Estimates, from a fitted model

For each compound: ML-estimated thermal conductivity k [W/(m K)]; ML-estimated bulk modulus K [GPa]; ML-estimated highest phonon frequency [cm⁻¹]
Cu$_{12}$Se$_{13}$Sb$_{4}$: 0.65 39.3 224
Fe$_{2.6}$Ge$_{0.4}$O$_{4}$: 4.80 182 722
Ga$_{4}$Se$_{3}$: 1.58 40.5 279
ScErO$_{3}$: 2.78 177 663
Tc$_{2}$Pr$_{2}$O$_{7}$ [Fd$\bar{3}$m]: 3.34 169 723
Fe$_{2}$RbSb$_{2}$: 2.24 34.9 253
NaSrP: 2.47 41.7 230
Ba$_{2.83}$La$_{0.001}$F$_{0.17}$: 3.24 9.2 113